Machine-learning estimates, not calculations

P4/nmm HfSiS(001) on Fm-3m TiC(100)
functional: ML-r2SCAN+rVV10
work per unit area to separate the interface into two free surfaces: 0.43 J/m²

Mo₂C(010) on a Rb₂PtC₂(112̄0) substrate
functional: ML-r2SCAN+rVV10
remark: this method failed a lab check: work of separation
work per unit area to separate the interface into two free surfaces: 1.6 J/m²

In(110) on a SrBi₂O₄(100) substrate
functional: ML-r2SCAN+rVV10
remark: this method failed a lab check: work of separation
work per unit area to separate the interface into two free surfaces: 0.33 J/m²

ErSb(100) on an AlN(101̄0) substrate
functional: ML-r2SCAN+rVV10
remark: this method failed a lab check: work of separation
work per unit area to separate the interface into two free surfaces: 1.19 J/m²